Predictions of a model fitted to DFT for materials that may not exist.

Calculations on ErAlSe$_{3}$ (Ama2, No. 40) with ML-r2SCAN+rVV10 yield an electron m* (∥ c) of 1.3 m_e. With ML-r2SCAN, we obtain for La$_{4}$InAg$_{5}$Sn (P2/m, No. 10) an interband ε$_{2}$ at 1.5 eV of 22. Calculations on the (010) SrErGaS$_{4}$ surface (P2$_{1}$/m, No. 11) with ML-r2SCAN+rVV10 (remark: 4f levels left out) yield an estimated surface bandgap E$_{g}$ of 1.9 eV. With ML-r2SCAN, we obtain for La3ScInNi (P4/mmm) a dip reflectivity R$_{dip}$ of 52 %.